Surrogate-model predictions for known or invented materials (not simulated directly)

ML-HSE06 run on ordered Mg₀.₂₅Zn₀.₇₅Se (#215), nickel substitutional on magnesium (Ni_Mg) (remark: further charges may be stable) finished: charge-state transition level (0/1-) under the CBM = 0.56 eV
ML-HSE06 run on BaSn₂O₃ (#15), vanadium substitutional on tin (remark: further charges may be stable) finished: charge-state transition level (0/1-) under the CBM = 0.01 eV
ML-r²SCAN+rVV10 with HSE06 band edges run on BN (#194), vacant boron site (Va_B) (remark: further charges may be stable) finished: charge-state transition level (0/1-) under the CBM = 3.07 eV
ML-DD-RSH-CAM run on MgAs4 (P41212), In on As's site (remark: further charges may be stable) finished: charge-state transition level (0/1-) under the CBM = 0.89 eV